Rough figures, taken from calculations and perturbed at random.

If you need the metastable transition level above valence band (+1/0) for N_O–Hᵢ in cubic indium oxide, approximate HSE06 gives about 0.6 eV.
This section concerns V_Hf–V_O in monoclinic hafnium oxide, whose metastable transition level above valence band (-1/-2) in approximate r2SCAN is about 1.01 eV.
If approximate HSE06 is used for C_O–Hᵢ in baddeleyite (zirconia) (remark: C_O–H_i(+5) may not be converged), the resulting metastable transition level above valence band (+5/+4) is 2.79 eV.
Modelling interstitial H next to interstitial O in monoclinic ZrO2 (P21/c) with approximate r2SCAN, one finds that the metastable transition level above valence band (+1/0) is 1.25 eV.
Based on approximate HSE06, the metastable transition level above valence band (0/-1) for In_Ga–O_As in ZB gallium arsenide is estimated at 0.70 eV.
The metastable transition level above valence band (+1/0) for F_O–Hᵢ in zircon (ZrSiO₄), according to approximate HSE06, is 2.5 eV.
